Approximate values from a learned model for materials that may not exist

Fd-3m LaRu2(111) on F-43m InP(111)B by ML-r2SCAN+rVV10 with HSE06 band edges (remark: this method failed a lab check) -> hole barrier 1.1 eV
Cu5 Ge2 Pd1 in No. 139 by ML-r2SCAN -> interband ε2 (2 eV) 13
Cu1 In5 Se8 in No. 216 by ML-r2SCAN -> ionic permittivity 6
B1 Ga7 N8 in No. 8 by ML-r2SCAN shifted to the HSE06 gap -> predicted onset above band gap 0.09 eV
body-centered tetragonal In(101)/trigonal SrSb2O6(11-20) interface by ML-r2SCAN+rVV10 -> shortest distance across 2.1 Å
Ag1 As3 Cu4 Eu2 in No. 115 by ML-r2SCAN -> resistivity times mean free path along worst axis 75 ×10⁻¹⁶ Ω m²
EuMg2Pa2H2Cl6 in Imm2 by ML-r2SCAN (remark: probably metallic, and in good metals electrons carry most of the heat) -> minimum lattice thermal conductivity 0.50 W/(m K)
O2 S1 Se1 Sr2 Zn2 in No. 156, aluminum replacing zinc (AlZn), in the growth that favours it most by ML-r2SCAN with HSE06 band edges (remark: further charges may be stable) -> formation energy with Fermi level at valence band top (charge +1) 0.5 eV